# Output of a DFT surrogate for possibly hypothetical materials

ML-r2SCAN meta-GGA predicts that AuSn on diamond(110) has an interface energy of 4.25 J/m².
ML-r2SCAN meta-GGA predicts that TiTe on GaAs(001) has an interface energy of 0.19 J/m².